{"compound": "Ru3Cu", "space_group": "P4/mmm", "method": "ML-r2SCAN", "interband imaginary permittivity ε″ at 1.25 eV": 68}
{"compound": "Ca6AgIn2", "space_group": "P-3m1", "method": "ML-r2SCAN", "interband imaginary permittivity ε″ at 1.25 eV": 31}
{"compound": "Ag6 Fe1 Li3 Pt2", "space_group": "P2, No. 3", "method": "ML-r2SCAN", "interband imaginary permittivity ε″ at 1.25 eV": 29}
{"compound": "RaZnBi12As10", "space_group": "C2/m", "method": "ML-r2SCAN+rVV10", "interband imaginary permittivity ε″ at 1.25 eV": 40}
{"compound": "Nb4AlBi2", "space_group": "I4/mcm", "method": "ML-r2SCAN", "interband imaginary permittivity ε″ at 1.25 eV": 27}
{"compound": "Hf2 Rh4 Sc1 Si3", "space_group": "P-4m2, No. 115", "method": "ML-r2SCAN", "interband imaginary permittivity ε″ at 1.25 eV": 21}
{"compound": "Sr2Rh7", "space_group": "R-3m", "method": "ML-r2SCAN", "interband imaginary permittivity ε″ at 1.25 eV": 46}
{"compound": "Ga1 Sn3 Zn2", "space_group": "Cmmm, No. 65", "method": "ML-r2SCAN", "interband imaginary permittivity ε″ at 1.25 eV": 42}